Machine-learning estimates, not calculations

* wurtzite gallium(III) nitride [P6_3mc], Ge_Ga-Sb_Ga: ML-HSE06 hybrid DFT E_b for Ge_Ga^• + Sb_Ga^•• + e⁻ ⇌ (Ge_Ga–Sb_Ga)^•• (positive means attraction) -0.62 eV
* HfZrO4 (hafnium zirconate) [Pc], Li_Zr-Ti_Zr, ordered alloy: estimated HSE06 hybrid DFT E_b for neutral pair from neutral constituents (positive means attraction) 0.34 eV
* cubic cadmium(II) telluride, Li_Cd-N_i: ML-predicted HSE06 hybrid DFT E_b for Li_Cd′ + N_i^• ⇌ (Li_Cd–N_i)^× (positive means attraction) 0.77 eV
* beta-trisilicon tetranitride, I_N-Be_i: ML-HSE06 hybrid DFT E_b for E_F at the CBM (positive means attraction) 0.83 eV
* 4H-SiC [P63mc], Hf on Si's site next to N on C's site: surrogate HSE06 hybrid DFT E_b for Hf_Si^× + N_C^• ⇌ (Hf_Si–N_C)^• (positive means attraction) 0.56 eV
* ferroelectric orthorhombic hafnium dioxide, Ba_Hf-Fe_i: ML-HSE06 hybrid DFT E_b for neutral pair from neutral constituents (positive means attraction) 4.56 eV
* α-Al2O3 [R-3c], C on O's site next to Cd on Al's site: surrogate HSE06 hybrid DFT E_b for C_O′′ + Cd_Al′ ⇌ (C_O–Cd_Al)′′′ (positive means attraction) -0.36 eV
* c-elemental silicon, Co_i-Li_i: ML-predicted HSE06 hybrid DFT E_b for E_F at midgap (positive means attraction) -0.28 eV
* zinc-blende InP [F-43m], Sc on In's site next to a vacancy of P: ML-HSE06 hybrid DFT E_b for neutral pair from neutral constituents (positive means attraction) 0.24 eV
* diamond-cubic germanium, O_i-O_i: surrogate HSE06 hybrid DFT E_b for E_F at the CBM (positive means attraction) 0.6 eV
* rutile stannic oxide, Hf_Sn-Sr_Sn: estimated HSE06 hybrid DFT E_b for Hf_Sn^× + Sr_Sn′ ⇌ (Hf_Sn–Sr_Sn)′ (positive means attraction) 0.47 eV
* wurtzite ZnO [P63mc], Sb on Zn's site next to a vacancy of O: ML-estimated HSE06 hybrid DFT E_b for neutral pair from neutral constituents (positive means attraction) -1.12 eV
* cubic yttrium(III) oxide [Ia-3], Be_Y-S_O: ML-HSE06 hybrid DFT E_b for Be_Y^• + S_O^•• ⇌ (Be_Y–S_O)^••• (positive means attraction) 3.94 eV
* hexagonal La2O3 [P-3m1], B on La's site next to interstitial Li: ML-estimated HSE06 hybrid DFT E_b for B_La′′ + Li_i^• ⇌ (B_La–Li_i)′ (positive means attraction) 1.14 eV
* 2H-WS2 [P63/mmc], Cd on W's site next to Nb on W's site: ML-HSE06 hybrid DFT E_b for neutral pair from neutral constituents (positive means attraction) 0.33 eV
* anatase titania [I4_1/amd], Ca_Ti-Va_Ti: estimated HSE06 hybrid DFT E_b for Ca_Ti^× + Va_Ti^× ⇌ (Ca_Ti–Va_Ti)^× (positive means attraction) 1.21 eV
* InGaZnO4 (indium gallium zinc oxide) [P2/m], P_O-Si_In, ordered alloy: estimated HSE06 hybrid DFT E_b for E_F at the CBM (positive means attraction) 0.91 eV
* cubic zinc telluride, Ni_Zn-Cl_i: surrogate HSE06 hybrid DFT E_b for neutral pair from neutral constituents (positive means attraction) 0.35 eV
* Cu2O (dicopper oxide) [Pn-3m], Mg_Cu-S_O: ML-estimated HSE06 hybrid DFT E_b for E_F at midgap (positive means attraction) 0.03 eV
* wurtzite aluminium nitride, Fe_Al-C_i: ML-predicted HSE06 hybrid DFT E_b for Fe_Al^× + C_i^× ⇌ (Fe_Al–C_i)^× (positive means attraction) 1.06 eV
* tetragonal strontium titanium oxide, Mg_Ti-Cl_i: ML-predicted HSE06 hybrid DFT E_b for Mg_Ti′′ + Cl_i′ ⇌ (Mg_Ti–Cl_i)′′′ (positive means attraction) 0.22 eV
* α-quartz silicon dioxide, Hf_Si-Na_Si: estimated HSE06 hybrid DFT E_b for Hf_Si^× + Na_Si′′′ ⇌ (Hf_Si–Na_Si)′′′ (positive means attraction) 0.24 eV
* zircon-type ZrSiO4, Ga_Zr-Co_i: surrogate HSE06 hybrid DFT E_b for Ga_Zr′ + Co_i^•• ⇌ (Ga_Zr–Co_i)^• (positive means attraction) 1.58 eV
* HfSiO4 [I41/amd], C on Si's site next to a vacancy of Hf: ML-estimated HSE06 hybrid DFT E_b for C_Si^× + Va_Hf^× ⇌ (C_Si–Va_Hf)^× (positive means attraction) 1.28 eV